Predictions of a model fitted to DFT for materials that may not exist (not calculations).

| crystal | space group | system | functional | remark | result |
|---|---|---|---|---|---|
| La2VSiSbO10 | P-31m | (11-21) surface, from the bulk band edges | ML-DFT (r2SCAN) | - | ionization potential 7.11 eV |
| MgTl2Ir3Pb2O13 | Imma | - | ML-DFT (r2SCAN) | - | unscreened plasma frequency 1.65 eV |
| C5H2BrI2N | Pnma | (101) face, from the bulk band edges | ML-r2SCAN+rVV10 | - | ionization potential 5.93 eV |
| TaNb4Pt | P21/m | (100) surface | ML-DFT (r2SCAN) | - | E_surf 2.46 J m⁻² |
| cubic strontium fluoride (110)/cubic calcium oxide (100) stack | - | - | ML-r2SCAN+rVV10 with HSE06 band edges | - | valence band offset E_v(SrF2) − E_v(CaO) -3.84 eV |
| Co-Al-Hf glass (32 at.% Al and 15 at.% Hf, balance Co) | - | - | ML-DFT (r2SCAN) | a learned potential made the glass | formation energy per atom -0.22 eV atom⁻¹ |
| a-Hf0.9Ir0.1O2/gallium nitride interface | - | - | ML-r2SCAN with hybrid band edges | a learned potential made the glass; this method failed a lab check | electron barrier height 1.60 eV |
| Sr6Co(CN2)2N3 | P21212 | T/K = 300 | ML-DFT (r2SCAN) | - | κ_L (isotopically pure) 1.54 W/m-K |